# Approximate values from a learned model

crystal & symmetry & system & theory & remark & result \\
\hline
Fe2TaB4 & Imm2 & (112) surface & ML-r2SCAN meta-GGA & - & specific surface energy 2.35 J m-2 \\
aluminum & - & dilute Cr impurity & ML-r2SCAN meta-GGA & - & ΔH_sol (elemental solute reference) -0.38 eV \\
AgMg₃Rh (113) surface & #63 & - & ML-r2SCAN meta-GGA & - & work function 3.94 eV \\
Ti₃Zn & #221 & - & ML-r2SCAN meta-GGA & - & intraband plasma frequency 2.69 eV \\
BaNbRbSe₄ & #11 & - & ML-r2SCAN+rVV10 & - & effective mass (holes) 1.11 mₑ \\
Ag (111) deposited on Si₂N₂O (110) (sinoite structure) & - & - & ML-r2SCAN+rVV10 with HSE06 band edges & - & n-type Schottky barrier height 4.32 eV \\
melt-quenched amorphous Sr₀.₉₂Al₀.₀₈O₁.₀₄ & - & - & ML-r2SCAN+rVV10 & a learned potential made the glass & modulus of elasticity in tension 53 GPa \\
Ba3ScB9O18 & P63/m & Ba and Sc on each other's sites, charge: 0 & ML-r2SCAN meta-GGA & - & ΔE for site exchange of a nearby atom pair 3.35 eV \\
melt-quenched amorphous Al₀.₄₄Hf₀.₃₈Si₀.₁₈O₁.₇₈ & - & - & ML-r2SCAN meta-GGA & a learned potential made the glass & static relative permittivity 11.1 \\
BiCl₈Ta & #62 & - & ML-r2SCAN meta-GGA & - & ΔHf -1.44 eV/atom \\
AsPSiZn & #24 & phosphorus vacancy defect & ML-HSE06 hybrid DFT & further charges may be stable & (+/0) donor level above the valence band 0.74 eV \\
ErPt2 on Cd2SeTe(001) & - & - & ML-r2SCAN meta-GGA & - & energy per unit interface area 0.24 J m-2 \\
N₄SeZr & #11 & - & ML-r2SCAN meta-GGA & - & high-frequency dielectric constant 5.85 \\
SiC₂N₄ (111) with a LaYO₃ (001) overlayer & - & - & ML-r2SCAN+rVV10 with HSE06 band edges & - & ΔEv (LaYO₃ relative to SiC₂N₄) 0.13 eV \\
Fm-3m K2S(110) on I-42d CuGaS2(110) & - & - & ML-r2SCAN+rVV10 with HSE06 band edges & - & ΔEv (K₂S relative to CuGaS₂) -1.11 eV \\
ZnMo deposited on a-HfO₂ & - & - & ML-r2SCAN meta-GGA & a learned potential made the glass & unrelaxed work of separation 1.20 J m-2 \\
TaNi2Ga on GaAs(110) & - & - & ML-r2SCAN meta-GGA & - & energy per unit interface area 0.97 J m-2 \\
In0.3125Ga0.6875As/AlP0.9375Sb0.0625 on GaAs(001) & - & - & ML-HSE06+SOC & this method failed a lab check & ΔEv (In₀.₃₁₂₅Ga₀.₆₈₇₅As relative to AlP₀.₉₃₇₅Sb₀.₀₆₂₅) 0.78 eV \\
amorphous Nb0.8Y0.2O2.3 on GaN & - & - & ML-r2SCAN with hybrid band edges & a learned potential made the glass; this method failed a lab check & conduction-edge offset (Nb₀.₈Y₀.₂O₂.₃ relative to GaN) 0.94 eV \\
Sc₅Si₃/AlGaN₂ (0001̄) metal-semiconductor junction & - & - & ML-r2SCAN with HSE06 band edges & this method failed a lab check & n-type Schottky barrier height 1.69 eV \\
In₃Mg₁₀Zn₃ & #189 & - & ML-r2SCAN meta-GGA & - & predicted Eg 0.00 eV \\
amorphous W48Y30Bi22 oxide & - & - & ML-r2SCAN with HSE06's shift & a learned potential made the glass; this method failed a lab check & predicted E_Tauc 4.04 eV \\
AcBa₂F₈Tl & #119 & - & ML-r2SCAN meta-GGA & - & predicted Eg 5.39 eV \\
ordered ZnGa₁.₈₇₅Al₀.₁₂₅SiAs₄ (103) surface & #82 & - & ML-r2SCAN meta-GGA & - & specific surface energy 0.86 J m-2 \\